Rough figures, taken from calculations and perturbed at random

Calculations on substitutional Mg on the Hf site immediately neighbouring substitutional W on the Hf site in HfZrO4 [Pc] (an ordered alloy) with approximate HSE06 yield a binding energy (Fermi level at mid-gap) of 0.63 eV. Calculations on a single O interstitial directly beside the B-on-Si substitution in 4H-SiC with approximate HSE06 (remark: B_Si–O_i can rearrange into a lower defect) yield a charge-conserving binding energy for B_Si(-1) + O_i(0) → B_Si–O_i(-1) of 0.99 eV. With approximate HSE06, we obtain for N occupying one O site next to Mg on the Sc sublattice in cubic Sc2O3 [Ia-3] (remark: Mg_Sc–N_O(+4) can rearrange into a lower defect; the host may rearrange around Mg_Sc–N_O(+4); the host may rearrange around Mg_Sc(+1)) a binding energy evaluated at the host's own trapped hole's level of 1.19 eV. With approximate HSE06, we obtain for a single Ge atom replacing Si in the first coordination shell of a single O interstitial in Si-I a binding energy with pair and constituents neutral of 0.04 eV. Calculations on substitutional lithium on the zinc sublattice paired with a missing oxygen atom in InGaZnO4 [P2/m] (an ordered alloy) with approximate HSE06 yield a binding energy (positive if they attract) (Li_Zn(-1) + v_O(+2) → Li_Zn–v_O(+1)) of 1.06 eV. With approximate HSE06, we obtain for a complex of Al at a site normally held by Ga and one Be atom in place of a host Ga atom at nearest-neighbour separation in β-Ga2O3 a neutral-state association energy of 0.11 eV. Calculations on the Ca_Zr-Ge_Zr pair in monoclinic ZrO2 with approximate HSE06 yield a -2/-4 level relative to the VBM of 4.24 eV. Calculations on interstitial Cl carrying total charge -1 in Al2O3 [R-3c] (corundum) with approximate r2SCAN (remark: In r2SCAN a form with the displaced host atom further from the guest, or the host further rearranged, lies up to 0.2 eV below the lowest compact form; The r2SCAN search in 270 sites also met a path whose top is at only about 0.8 eV) yield a rate-limiting migration barrier (in all three dimensions) of 0.9 eV.